Task: estimate the ML-hybrid DFT (HSE06) result for DyHS [#129] (remark: 4f levels left out).
Answer: estimated band gap 1.7 eV

Q: What does ML-r2SCAN+D3 give for amorphous As43Sb22Se35 (remark: a learned potential made the glass)?
A: The estimated gap without tail states is 1.3 eV.

Q: What does ML-DFT (r2SCAN) give for SiGe3Pd6Au2 [#11]?
A: The formation energy is -0.4 eV per atom.

Q: What does ML-DFT (r2SCAN) give for V3Mo15As2 [#225]?
A: The bulk modulus is 249 GPa.